Surrogate-model predictions

{"compound": "hexagonal LaZn5(0001) on a rhombohedral Ba3Nb2O8(0001) substrate", "method": "ML-r2SCAN+rVV10", "remark": "this method failed a lab check: work of separation", "work of separation [J/m²]": 0.38}
{"compound": "cubic Si(100) on a hexagonal WS2(0001) substrate", "method": "ML-r2SCAN+rVV10", "work of separation [J/m²]": 0.52}
{"compound": "P-6m2 MoC(11-20) on P-6m2 TaN(11-20)", "method": "ML-r2SCAN+rVV10", "work of separation [J/m²]": 7.04}
{"compound": "cubic LaCd(111) on a palmierite-type Ba3V2O8(0001) substrate", "method": "ML-r2SCAN+rVV10", "remark": "this method failed a lab check: work of separation", "work of separation [J/m²]": 1.32}
{"compound": "cubic ZrN(100) on an orthorhombic As2SO6(001) substrate", "method": "ML-r2SCAN+rVV10", "remark": "this method failed a lab check: work of separation", "work of separation [J/m²]": 2.03}
{"compound": "orthorhombic LaRh(111) on a tetragonal CuInSe2(110) substrate", "method": "ML-r2SCAN+rVV10", "remark": "this method failed a lab check: work of separation", "work of separation [J/m²]": 1.8}
{"compound": "AlB2-type YSi2(10-10) on a TiSi2(010) (Cmcm) substrate", "method": "ML-r2SCAN+rVV10", "work of separation [J/m²]": 2.59}
{"compound": "Fm-3m Cu(100) on Ccce AuSn4(110)", "method": "ML-r2SCAN+rVV10", "work of separation [J/m²]": 2.22}
{"compound": "cubic ScAl3(111) on an α-Pt2Si(112) substrate", "method": "ML-r2SCAN+rVV10", "work of separation [J/m²]": 3.06}
{"compound": "orthorhombic SrSn(111) on a cubic C(100) substrate", "method": "ML-r2SCAN+rVV10", "remark": "this method failed a lab check: work of separation", "work of separation [J/m²]": 2.24}
{"compound": "P-3m1 La2O2S(01-11) on Pmc21 AlGaN2(110) [wurtzite (10-10)]", "method": "ML-r2SCAN+rVV10", "work of separation [J/m²]": 1.33}
{"compound": "tetragonal Nb5Ge3(110) on a tetragonal Ta2Ni(211) substrate", "method": "ML-r2SCAN+rVV10", "work of separation [J/m²]": 4.51}
{"compound": "Fd-3m HfW2(100) on I4/mmm Pt2Si(112)", "method": "ML-r2SCAN+rVV10", "work of separation [J/m²]": 4.76}
{"compound": "cubic ScS(100) on a hexagonal Ti(10-10) substrate", "method": "ML-r2SCAN+rVV10", "work of separation [J/m²]": 2.23}
{"compound": "rock-salt ThSe(100) on a trigonal Co2AlSi2(01-11) substrate", "method": "ML-r2SCAN+rVV10", "work of separation [J/m²]": 2.09}
{"compound": "Ga-terminated 211 MAX-type Ti2GaC(0001) covered by Mo(110)", "method": "ML-r2SCAN+rVV10", "remark": "this method has passed no lab check, and failed one on pairs that react", "work of separation [J/m²]": 4.18}
{"compound": "Pm-3m BaNbO3(110) on P-3m1 Zr5Te6(11-20)", "method": "ML-r2SCAN+rVV10", "work of separation [J/m²]": 1.27}
{"compound": "rhombohedral Bi3Se4(0001) on a monoclinic BiVO4(010) substrate", "method": "ML-r2SCAN+rVV10", "remark": "this method failed a lab check: work of separation", "work of separation [J/m²]": 0.32}
{"compound": "hexagonal Nb2GaC(0001) on an orthorhombic MoO3(100) substrate", "method": "ML-r2SCAN+rVV10", "remark": "this method failed a lab check: work of separation", "work of separation [J/m²]": 3.87}
{"compound": "hexagonal AuSn(10-11) on an ε-Cu15Si4(100) substrate", "method": "ML-r2SCAN+rVV10", "work of separation [J/m²]": 2.06}
{"compound": "R-3m B6As(10-11) on Fm-3m LiI(110)", "method": "ML-r2SCAN+rVV10", "work of separation [J/m²]": 0.73}
{"compound": "rhombohedral Ni3C(10-14) on a rutile CoF2(100) substrate", "method": "ML-r2SCAN+rVV10", "remark": "this method failed a lab check: work of separation", "work of separation [J/m²]": 0.94}
{"compound": "cubic CoSi2(110) on a cubic LuRh2(100) substrate", "method": "ML-r2SCAN+rVV10", "work of separation [J/m²]": 3.67}
{"compound": "I41/amd YSi2(001) on P6/mmm HfB2(0001)", "method": "ML-r2SCAN+rVV10", "work of separation [J/m²]": 4.33}